Estimates from a network trained on simulations for known or invented materials (not calculations)

ML-r²SCAN gives the (21-31) surface of BaMg(SO4)2 (R-3) an E_surf of 0.49 J m⁻².

ML-r²SCAN gives trigonal BiSc₂Te₃ (P-3m1, No. 164) an ωp of 2.86 eV.

ML-r²SCAN+U predicts that rhombohedral BAsO₄ (R-3c, No. 167) (remark: without LO-TO splitting) has an ω_max(Γ) of 1224 cm⁻¹.

ML-r²SCAN with HSE06 band edges gives Pd on In's site in InN (P63mc) (remark: further charges may be stable) a (0/1-) level relative to the valence band maximum of 0.89 eV.

ML-r²SCAN with HSE06's shift predicts that amorphous Al32Y28Si27La13 oxide (remark: a learned potential made the glass; this method failed a lab check) has an estimated Tauc gap energy ET of 6.22 eV.

ML-r²SCAN with HSE06 band edges predicts that P on Na's site in NaCaP (P4/nmm) (remark: further charges may be stable) has a (1+/0) level relative to the valence band maximum of 0.85 eV.

ML-r²SCAN+U gives hexagonal Fr₂CoF₅ (P6₃/mmc, No. 194) a shear modulus G of 12.7 GPa.

ML-RPBE predicts that the (102) facet of tetragonal Ti₅WAl₂ (I4/mmm, No. 139) has an energy of oxygen adsorption with the revised Perdew–Burke–Ernzerhof (RPBE) functional of -2.91 eV.